Estimates, from a fitted model

Columns: ML-estimated average volume per atom [Å³]; ML-estimated bulk modulus B [GPa]; ML-estimated formation energy [eV/atom]
C5CoCu8H3KO2 = 13.3, 48.1, -0.04
Te3Mo2S4Cl8O2 = 26, 14.6, -0.74
Ba2BiSbTe5 = 36, 33.3, -0.94
Zr4H7V2O6NS2 = 11.4, 86, -1.85
Ca2GaMnF9 = 13.3, 74, -3.52
Be0.98Zn0.02H8SeO8 = 9.7, 20.6, -1.21
CaGdAl3O7 = 12.8, 123, -3.56
K6Ag3Pd3PtF25 = 15.4, 32.2, -1.97
Bi2Mg3Te2 = 31, 35.0, -0.60
Li2B3SbO8 = 9.6, 76, -2.38
TbSi3Os = 16.8, 142, -0.65
Mn2NdO3(PO4) = 11.9, 114, -2.74
Cs3CaBr4.25I0.75 = 42, 14.3, -2.18
CsGd(WO4)2 = 14.6, 88, -2.69
K2Na3GeP3 (Pnma, No. 62) = 25, 25.7, -0.55
V4TeH8S2F4 = 12.2, 35.0, -1.15
Tm7Fe3ClO13 = 13.5, 145, -3.26
BaPd(NbO3)4 = 13.1, 129, -2.71
GeIn = 25, 48.5, 0.03
SrC3SO3 = 15.0, 35.7, -1.31
AlC2SBr6Cl3 (Pbcm, No. 57) = 30, 8.0, -0.56
Na2Ga2Ge3O10 = 11.6, 103, -2.12
Li2V2Sb2O = 16.0, 65, -1.00
AgC6Rb4O2 = 22, 22.7, -0.44
Dy4SbTe4 = 32, 47.7, -1.50
Li4Na12Ta2N8O = 13.8, 56, -0.69
Nb4Ni3SnO12F4 = 12.1, 125, -2.47
Pr4Br6O = 30, 28.6, -2.30
CuAg2F6 = 13.2, 51, -1.42
Eu2Pd2Si3 = 20, 85, -0.87
GaP3Br3N3F6 = 19.8, 13.5, -1.63
SrHo2Si3S10 = 22, 48.7, -1.52